Surrogate-model predictions

surrogate r2SCAN+rVV10 run on cubic V3Si (100) on a tetragonal TaTe4 (100) substrate finished: separation work = 2.45 J/m2
surrogate r2SCAN+rVV10 run on Al (111)/OsB2 (110) (ruthenium diboride structure) interface (remark: this method has passed no lab check, and failed one on pairs that react) finished: ideal work of separation (W_sep) = 2.73 J/m2
surrogate r2SCAN+rVV10 run on B35 CoSn (0001) on a hexagonal BeO (10-10) substrate (remark: this method failed a lab check: work of separation) finished: separation work = 1.32 J/m2
surrogate r2SCAN+rVV10 run on rhombohedral RbSmO2 (10-14) on a cubic ScAuSn (110) substrate finished: separation work = 1.14 J/m2